Machine-learning estimates, not calculations

When an extra, interstitial K atom beside a Fe interstitial in m-HfO2 is calculated with estimated HSE06 (remark: shallow levels aren't counted), the ε(+2/+1) − E_V is 3.32 eV.